Surrogate-model predictions

ML-estimated HSE06 gives the 1NN complex of In occupying one Y site with one N atom in place of a host O atom in cubic Y2O3 in Ia-3 a binding energy of the -1 complex of 0.38 eV.

ML-HSE06 gives a complex of the Na-on-La substitution and one Al atom in place of a host La atom at nearest-neighbour separation in hexagonal La2O3 in P-3m1 a neutral-state association energy of 0.58 eV.

surrogate HSE06 gives the Ta interstitial in charge state 0 in Si3N4 (β-phase) a migration energy of 1.11 eV.

surrogate HSE06 predicts that Cd on the Hf sublattice and a single Cu interstitial side by side in Hf0.5Zr0.5O2 in hafnia's polar orthorhombic form, with Hf and Zr in alternate (001) planes (remark: shallow levels aren't counted) has a (-1/-3) level measured from the valence band maximum of 5.07 eV.

ML-estimated HSE06 gives a nearest-neighbor pair of Mo in place of one Be atom and Cd in place of one Be atom in wurtzite BeO in P63mc (remark: shallow levels aren't counted) a E(+2/+1) − E_VBM of 3.87 eV.

ML-estimated HSE06 predicts that the Mg_Ga-Y_Ga pair in CuAu-I ordered InGaAs2 in P-4m2 (an ordered alloy) has a binding energy for all-neutral constituents of -0.03 eV.

surrogate HSE06 gives a nearest-neighbor pair of a Cu_i interstitial and a Ti_Hf substitution in monoclinic HfO2 a binding energy (positive if they attract) (Ti_Hf(-1) + Cu_i(-1) → Ti_Hf–Cu_i(-2)) of 0.27 eV.

estimated HSE06 predicts that a single Cl atom replacing O immediately neighbouring a single Co interstitial in bixbyite In2O3 (remark: shallow levels aren't counted) has a location of ε(+3/+2) above the valence band edge of 1.52 eV.

ML-predicted HSE06 gives the Ga_Zn-Fe_i pair in B4 ZnO (remark: shallow levels aren't counted) an energy of the +3/+2 transition above the valence band top of 0.8 eV.

ML-predicted HSE06 predicts that substitutional Ti on the Mo site adjacent to a vanadium interstitial in 2H-molybdenum disulfide (remark: shallow levels aren't counted) has a transition level below conduction band (+1/0) of 1.37 eV.

ML-HSE06 gives a nearest-neighbor pair of a fluorine atom at an interstitial site and substitutional arsenic on the nitrogen sublattice in orthorhombic Si2N2O a defect-pair binding energy for As_N(0) + F_i(-1) → As_N–F_i(-1) of 0.84 eV.

surrogate HSE06 gives Si substituting for Ga beside Ba on the In site in InGaZnO4 in P2/m (an ordered alloy) a binding energy associated with Ba_In(+1) + Si_Ga(+1) → Ba_In–Si_Ga(+2) of 0.15 eV.

ML-HSE06 predicts that In replacing an Al atom next to Ti in place of one Al atom in θ-Al2O3 has a neutral-state association energy of 0.04 eV.

ML-predicted HSE06 predicts that the nearest-neighbour configuration of Ge at a site normally held by Sn and interstitial K in rutile SnO2 in P42/mnm has a binding energy (positive if they attract) (Ge_Sn(+1) + K_i(+1) → Ge_Sn–K_i(+2)) of -0.05 eV.

ML-HSE06 gives Ag on Ti's site next to Ga on O's site in anatase TiO2 (remark: shallow levels aren't counted) a transition level above valence band (+2/0) of 2.54 eV.

surrogate HSE06 gives boron in place of one silicon atom paired with iron at a silicon site in α-quartz SiO2 in P3221 (remark: shallow levels aren't counted) a distance of the -1/-2 level below the conduction band of 4.08 eV.

ML-HSE06 gives the nearest-neighbour pair of Sr at a site normally held by In and Ga on the P sublattice in zinc-blende InP in F-43m a binding energy (Fermi level at the conduction band's bottom) of -0.5 eV.

estimated HSE06 predicts that Si on interstitial sites in the 0 charge state in zinc-blende GaSb has a migration energy of 0.55 eV.

surrogate HSE06 predicts that interstitial Cr next to interstitial O in monoclinic ZrO2 (remark: shallow levels aren't counted) has a location of ε(+1/0) above the valence band edge of 2.33 eV.

surrogate HSE06 predicts that As in place of one F atom next to an extra, interstitial Li atom in fluorite CaF2 (remark: shallow levels aren't counted) has a +3/+2 charge-state transition energy above the VBM of 2.83 eV.

ML-HSE06 gives the first-neighbour pair formed by interstitial Cu and Sb occupying one La site in rhombohedral LaAlO3 (remark: shallow levels aren't counted) a (-1/-2) level measured from the valence band maximum of 4.99 eV.

estimated HSE06 predicts that the S_Ge-Fe_i pair in SiGe, ordered as zinc blende (the real alloy is random) has a fixed-charge binding energy for S_Ge(+2) + Fe_i(0) → S_Ge–Fe_i(+2) of 0.18 eV.

ML-estimated HSE06 gives the nearest-neighbour pair of a single Ni interstitial and Ga occupying one N site in wurtzite AlN a binding energy evaluated at the valence band's top of -2.01 eV.

estimated HSE06 predicts that the In_Al-C_i pair in zinc-blende AlAs in F-43m (remark: shallow levels aren't counted) has a +1/0 charge-state transition energy above the VBM of 0.44 eV.

surrogate HSE06 gives a nitrogen atom occupying an oxygen site next to scandium at a hafnium site in hafnon, HfSiO4 (remark: shallow levels aren't counted) a transition level for -1/-2 relative to the VBM of 3.25 eV.

estimated HSE06 predicts that As substituting for C next to a Cr atom at an interstitial site in diamond (remark: shallow levels aren't counted) has a 0/-1 ionization level above the VBM of 4.65 eV.

ML-r2SCAN gives Be migration by the interstitial mechanism in CdTe in F-43m (zinc-blende, charge 0) a diffusion barrier of 0.65 eV.

ML-predicted HSE06 predicts that an extra Mn atom between lattice sites immediately neighbouring the La-on-Ce substitution in fluorite CeO2 has a binding energy of the -2 complex of 0.24 eV.

surrogate HSE06 predicts that As on C's site next to B on C's site in 4H-SiC (remark: shallow levels aren't counted) has a E(+1/0) − E_VBM of 0.44 eV.

ML-estimated HSE06 gives a complex of Al at a B site and a Ge atom occupying a B site in bulk hexagonal BN (remark: shallow levels aren't counted) a position of the +1/-1 level above the VBM of 3.22 eV.

ML-HSE06 predicts that the 1NN complex of a single Co interstitial with one As atom in place of a host Ge atom in germanium has a complex binding energy for total charge +1 of -0.22 eV.

surrogate HSE06 gives a nearest-neighbor pair of Sn substituting for Zn and substitutional Hf on the Zn sublattice in cubic ZnS a binding energy for all-neutral constituents of 0.67 eV.